Surrogate-model predictions

With ML-estimated HSE06, we obtain for the V_Zr-Mn_i pair in baddeleyite (ZrO2) a binding energy evaluated at the host's own trapped hole's level of 1.76 eV. Calculations on Mg at a Ge site beside substitutional As on the Ge sublattice in germanium with surrogate HSE06 yield a binding energy with pair and constituents neutral of 1.77 eV.